# Approximate values from a learned model (not first-principles results)

With ML-r²SCAN, we obtain for a La3Sn7/Si(001) Schottky contact, with B segregation an interface energy per unit area of 0.70 J/m2. With ML-r2SCAN with HSE06 band edges, we obtain for a ZrVSi/Si(111) Schottky contact, with Mg segregation (remark: this method failed a lab check) an n-type Schottky barrier height of 0.37 eV. With ML-r2SCAN on a learned potential's paths, we obtain for interstitial Rb diffusion in cesium rubidium titanium oxide (Cs2Rb2TiO4) in P-1, triclinic (ion charge: 2, path: the easiest) a migration barrier of 0.17 eV. With ML-r2SCAN+rVV10, we obtain for Mg3Te4AsI2Br3 in Pm-3m, cubic a formation energy from the elements of -0.82 eV atom⁻¹. Calculations on a (110) slab of silver rhodium telluride (AgRh4Te8) in F-43m, cubic with ML-r2SCAN+rVV10 yield an electron work function of 4.96 eV. Calculations on V2Ag3BrF15 in P-1 with ML-r²SCAN yield a mh* of 5.6 m_e. With ML-r2SCAN+rVV10, we obtain for lanthanum plutonium chloride (La6PuCl10) in P1, triclinic a mh* of 4.0 m_e. With ML-r²SCAN, we obtain for the Sc-Ru-Pt-Ga compound Sc3RuPt2Ga3 in P-62m, hexagonal a plasma frequency of 3.48 eV.